Approximate values: calculated results with some random noise added.

The trap depth Ec − Et (+1/0) that approximate DFT-HSE06 assigns to Al(Si)-C(i) in 4H-SiC (P6_3mc) is 1.72 eV.
The approximate DFT-HSE06 value of the barrier to migration along the (0 0 1) plane for C hopping between interstitial positions in ordered zincblende GaInAs2 (q=0, unpaired electrons: 2) (remark: The search reached its limit of time before it had tried every likely hop, so a lower path is likelier than usual; In r2SCAN, with 0 unpaired electrons, a form that isn't compact lies up to 0.2 eV below the one that the barrier counts from; In r2SCAN, at the highest saddle, a mostly filled level lies 0.22 eV above the host's conduction edge, so with that method's gap the defect may not hold this charge there; In HSE06 the form with 0 unpaired electrons is 0.08 eV lower, and its own barrier is 0.68 eV) is about 0.9 eV.
The entry for Al(Si)-As(Si) in diamond cubic Si (Fd-3m) records the approximate DFT-r2SCAN relative energy of the most stable configuration found at 3.85 Å separation (q = 0, closest pair set to zero) as 0.4 eV.
When Ca on Hf's site next to W on Hf's site in monoclinic HfO2 (P21/c) (remark: the host may rearrange around Ca_Hf–W_Hf(+2)) is treated with approximate DFT-HSE06, the trap depth Ec − Et (+2/0) is about 4.86 eV.
For an interstitial H atom at the GaAs-on-Ge(001) interface (0.78×10¹⁴/cm²) (remark: another sort of site lies lower), approximate DFT-r2SCAN gives the E_seg (from bulk Ge) as about -0.18 eV.
Within the approximate HSE06 + spin-orbit coupling approximation, the segregation energy relative to the bulk for Ga substituting for Ge in plane 4 (site 7, 3 Ge and 1 Si neighbors) at the a-Ti0.50(Si,Ge)0.50/Si0.5Ge0.5 interface, wide sample 7 takes the value -0.33 eV.
